Li8TaNb7O24 (space group R3) was studied in ML-r²SCAN (remark: without LO-TO splitting), where its top optical phonon equals 892 cm-1.
Within ML-r²SCAN, Na2BeZnI3Br3 (space group P63/mmc) (remark: without LO-TO splitting) is found to have a top optical phonon of 519 cm-1.
PbFeO(BO3) (space group Pnma) was studied in ML-r2SCAN+U (remark: without LO-TO splitting), where its top optical phonon equals 1322 cm-1.
Y4PtAu12 (space group Im-3m) was studied in ML-r²SCAN (remark: without LO-TO splitting), where its top optical phonon equals 172 cm-1.
CrSnF7 (space group P-1) was studied in ML-r2SCAN+U (remark: without LO-TO splitting), where its top optical phonon equals 689 cm-1.
Within ML-r²SCAN, Li8La7YO16 (space group P-1) (remark: without LO-TO splitting) is found to have a top optical phonon of 630 cm-1.
Within ML-r²SCAN, Rb2Cd5As4 (space group Cmcm) (remark: without LO-TO splitting) is found to have a top optical phonon of 197 cm-1.
Within ML-r²SCAN, Ba2LiZr6ScO18 (space group P-1) (remark: without LO-TO splitting) is found to have a top optical phonon of 930 cm-1.
CoPaF6 (space group R-3) was studied in ML-r²SCAN (remark: without LO-TO splitting), where its top optical phonon equals 556 cm-1.
Dy2Sc3GePt3Se2 (space group I4/m) was studied in ML-r²SCAN (remark: without LO-TO splitting), where its top optical phonon equals 257 cm-1.
KRbTe2H2O8 (space group Imm2) was studied in ML-r²SCAN (remark: without LO-TO splitting), where its top optical phonon equals 3338 cm-1.
ScMg3Zr3 (space group P63/m) was studied in ML-r²SCAN (remark: without LO-TO splitting), where its top optical phonon equals 267 cm-1.
TiMnIrSi (space group F-43m) was studied in ML-r²SCAN (remark: without LO-TO splitting), where its top optical phonon equals 320 cm-1.
Within ML-r²SCAN, Co2AuGa (space group P4/nmm) (remark: without LO-TO splitting) is found to have a top optical phonon of 265 cm-1.
Within ML-r²SCAN, GaPd (space group Pm-3m) (remark: without LO-TO splitting) is found to have a top optical phonon of 163 cm-1.
Within ML-r2SCAN+rVV10, Ca5P3F (space group I4/mcm) (remark: without LO-TO splitting) is found to have a top optical phonon of 394 cm-1.
Ac2ClF5 (space group Immm) was studied in ML-r²SCAN (remark: without LO-TO splitting), where its top optical phonon equals 405 cm-1.
Within ML-r2SCAN+U, ZnCoMnF6 (space group R3) (remark: without LO-TO splitting) is found to have a top optical phonon of 491 cm-1.
Within ML-r2SCAN+rVV10, AgCuPSe4 (space group I-4) (remark: without LO-TO splitting) is found to have a top optical phonon of 409 cm-1.
CaTa3NbGeO13 (space group Cm) was studied in ML-r²SCAN (remark: without LO-TO splitting), where its top optical phonon equals 938 cm-1.
Within ML-r2SCAN+U, Co2TaSbO6 (space group P-3) (remark: without LO-TO splitting) is found to have a top optical phonon of 783 cm-1.
Sr2FeTaO6 (space group Fm-3m) was studied in ML-r2SCAN+U (remark: without LO-TO splitting), where its top optical phonon equals 867 cm-1.
Within ML-r2SCAN+U, KLiV2Si4O12 (space group C2/m) (remark: without LO-TO splitting) is found to have a top optical phonon of 1123 cm-1.
Sr3CaSi2O8 (space group C2/c) was studied in ML-r²SCAN (remark: without LO-TO splitting), where its top optical phonon equals 1003 cm-1.
Within ML-r2SCAN+rVV10, BaSrCa2As2O (space group I-4) (remark: without LO-TO splitting) is found to have a top optical phonon of 349 cm-1.
Within ML-r2SCAN+rVV10, CsRbSeS (space group Cc) (remark: without LO-TO splitting) is found to have a top optical phonon of 366 cm-1.
Within ML-r²SCAN, LaSi3As5 (space group P1) (remark: without LO-TO splitting) is found to have a top optical phonon of 448 cm-1.
Within ML-r²SCAN, BaPu(PO4)2 (space group C2/c) (remark: without LO-TO splitting) is found to have a top optical phonon of 1130 cm-1.
HgPuO4 (space group P21/c) was studied in ML-r2SCAN+U (remark: without LO-TO splitting), where its top optical phonon equals 773 cm-1.
Sb12Te2Se15S (space group P21) was studied in ML-r2SCAN+rVV10 (remark: without LO-TO splitting), where its top optical phonon equals 272 cm-1.
PbCu2Ge2O7 (space group Cmcm) was studied in ML-r2SCAN+U+rVV10 (remark: without LO-TO splitting), where its top optical phonon equals 884 cm-1.
Within ML-r²SCAN, V2Te2O9 (space group Fdd2) (remark: without LO-TO splitting) is found to have a top optical phonon of 983 cm-1.